Properties predicted by machine learning for real and hypothetical materials (not calculations):

At the ML-r2SCAN meta-GGA level, Sr3Zn6As6S16O8 [P-1] shows a G of 16 GPa.
At the ML-r2SCAN meta-GGA level, the (201) surface of ScMnC [Pnma] shows a surface energy γ of 1.9 J/m2.